Surrogate-model predictions

Calculations on a complex of an interstitial Na atom and a vacant W site in 2H-tungsten disulfide with ML-predicted HSE06 yield a pairing energy (isolated defects minus complex) for Va$_{W}$ (q = -3) + Na$_{i}$ (q = +1) → (Va$_{W}$–Na$_{i}$) (q = -2) of 2.01 eV.